Estimates for ideal, clean interfaces

[ML-estimated r2SCAN+rVV10] I4/mcm CuAl2(211) grown on P6_3/mmc Ti3Al(0001): work of interfacial separation = 3.6 J/m²